# ML estimates (not simulated directly)

Calculations on CsLiGa2Cl8 (R-3) with ML-r2SCAN+rVV10 yield a distance to the next conduction band of 0.66 eV.

Calculations on K3YGd2Se6 (C2/m) with ML-r2SCAN+rVV10 yield a distance to the next conduction band of 0.18 eV.

With ML-r2SCAN, we obtain for Fr2KVO4 (P2_1/c) a distance to the next conduction band of 0.06 eV.

With ML-r2SCAN, we obtain for MnInAlS4 (I-4) a distance to the next conduction band of 0.57 eV.